* tetragonal Hf2Ge(211)/SiO2(101) [P41212] junction: ML-r²SCAN+rVV10 (remark: this method failed a lab check) interface separation energy 2.83 J m⁻²
* tetragonal BaS3(100)/wurtzite-derived Mg2PN3(100) junction: ML-r²SCAN+rVV10 (remark: this method failed a lab check) interface separation energy 0.57 J m⁻²
* MgCu2-type YNi2(100)/L12 ThRh3(111) junction, coincidence cell 2: ML-r²SCAN+rVV10 (remark: this method failed a lab check) interface separation energy 3.54 J m⁻²
* Pnma ZrPtGe(001) on Fd-3m LiGa(100): ML-r²SCAN+rVV10 (remark: this method failed a lab check) interface separation energy 2.50 J m⁻²
* C2/c SrAl4O7(001) on P41212 SiO2(001), fit 2: ML-r²SCAN+rVV10 (remark: this method failed a lab check) interface separation energy 2.81 J m⁻²
* cubic ZnTe(111)B/tetragonal BaTe3(100) junction: ML-r²SCAN+rVV10 (remark: this method failed a lab check) interface separation energy 0.68 J m⁻²
* monoclinic TaTe2(20-1)/monoclinic HgCdO2(11-1) junction: ML-r²SCAN+rVV10 (remark: this method failed a lab check) interface separation energy 0.41 J m⁻²
* monoclinic NiPS3(001)/corundum-type Mg4Nb2O9(0001) junction: ML-r²SCAN+rVV10 (remark: this method failed a lab check) interface separation energy 0.40 J m⁻²